amorphous SiO₂/HfO₂ gate stack with 75% Ba–25% Sc oxide dipole layer / ML-r2SCAN (remark: a learned potential made the glass; this method failed a lab check; the HfO2 is largely crystalline) / threshold shift -1.135 V
amorphous SiO2/HfO2 with an oxide layer of 75% W and 25% Gd / ML-r2SCAN (remark: a learned potential made the glass; this method failed a lab check; the HfO2 is largely crystalline) / threshold shift -0.224 V